Task: estimate the ML-r2SCAN+rVV10 result for amorphous Zr62Al38 oxynitride with 20% N (remark: a learned potential made the glass).
Answer: formation energy -3.1 eV/atom

Task: estimate the ML-DFT (r2SCAN) result for BaAu6O4 (Fm-3m).
Answer: bulk modulus 75 GPa

Task: estimate the ML-HSE06 + SOC result for Ge0.875Sn0.125/Si0.9375Ge0.0625 on Si0.1875Ge0.8125(001) (remark: this method failed a lab check).
Answer: hole barrier from the first layer into the second 0.9 eV

Task: estimate the ML-DFT (r2SCAN) result for Ru$_2$InSb$_5$ (211) (Pmn2$_1$).
Answer: adsorption energy of COOH by r2SCAN -1.3 eV

Q: What does ML-r2SCAN+rVV10 give for Mg$_3$MnTe$_4$ (I$\bar{4}$2m)?
A: The hole mass is 1.5 m_e.

Q: What does ML-HSE06 + SOC give for indium arsenide/InAlAs (81.25% In) grown on GaSb(001) (remark: this method failed a lab check)?
A: The electron barrier from the first layer into the second is 0.2 eV.

Task: estimate the ML-DFT (r2SCAN) result for CrFe$_2$AsN (P4/mmm).
Answer: estimated band gap 0.0 eV

Q: What does ML-DFT (r2SCAN) give for W$_3$CrNi$_4$B$_4$ (Pmn2$_1$)?
A: The shear modulus is 176 GPa.

Q: What does ML-r2SCAN with HSE06 band edges give for a Li atom occupying a Mg lattice site (Li$_{\mathrm{Mg}}$) in SrMg$_3$SiN$_4$ (I4$_1$/a) (remark: further charges may be stable)?
A: The transition level above valence band (0/-1) is 0.7 eV.

Q: What does ML-r2SCAN+rVV10 give for amorphous GeSnGaO$_x$ (Ge:Sn:Ga = 52:38:10) (remark: a learned potential made the glass)?
A: The density is 5.1 g/cm³.

Q: What does an ML model of a learned potential give for amorphous GeAlO$_x$ (Ge:Al = 86:14)?
A: The density is 3.1 g/cm³.

Q: What does ML-DFT (r2SCAN) give for a crystalline trinickel aluminide gate electrode on amorphous zirconia (remark: a learned potential made the glass)?
A: The unrelaxed work of separation is 1.8 J/m².

Q: What does ML-r2SCAN+rVV10 give for CdCuTaS$_4$ (P2$_1$/m)?
A: The energy of formation is -0.8 eV per atom.

Q: What does ML-DFT (r2SCAN) give for TeAg$_2$Zn (R$\bar{3}$m)?
A: The plasma frequency is 4.0 eV.

Q: What does ML-r2SCAN+D3 give for amorphous Si–As–Te (20 at.% Si, 46 at.% As and 34 at.% Te) (remark: a learned potential made the glass)?
A: The formation energy is 0.1 eV/atom.

Task: estimate the ML-DFT (r2SCAN) result for Tm$_4$Sn$_2$O$_7$S$_3$ (I4$_1$/amd).
Answer: mean electron mass 0.4 electron masses

Q: What does ML-r2SCAN+rVV10 with HSE06 band edges give for ruthenium aluminide (110) on hafnium silicate (100)?
A: The electron barrier is 2.7 eV.

Task: estimate the ML-r2SCAN+rVV10 result for Ag$_2$TeO$_2$ (11$\bar{1}$) (C2/m).
Answer: work function 4.7 eV

Task: estimate the ML-r2SCAN+rVV10 result for amorphous SiGaInGeO$_x$ (Si:Ga:In:Ge = 36:31:21:12) (remark: a learned potential made the glass).
Answer: formation energy -2.3 eV/atom

Task: estimate the ML-r2SCAN+rVV10 result for Ba$_2$BiInS$_5$ (130) (Cmc2$_1$).
Answer: ionization potential 5.0 eV

Q: What does ML-DFT (r2SCAN) give for Li$_4$TiPbS$_6$ (C2/m)?
A: The mean electron mass is 0.8 electron masses.

Q: What does ML-r2SCAN+rVV10 with HSE06 band edges give for zinc(0001) on sodium chloride (001)?
A: The electron barrier is 3.1 eV.

Task: estimate the ML-DFT (r2SCAN) result for Tl$_2$Pb$_2$Si$_2$O$_7$ (010) (Cm).
Answer: surface energy 0.4 J/m²

Task: estimate the ML-DFT (r2SCAN) result for YCo$_5$B$_2$ (011) (Immm).
Answer: work function 3.5 eV